Machine-learning estimates, not calculations

formula & theory & work of separation per unit area [J m-2] \\
\hline
Fm-3m Th(110) on R-3 Pd20Te7(11-20) & surrogate r2SCAN+rVV10 & 3.71 \\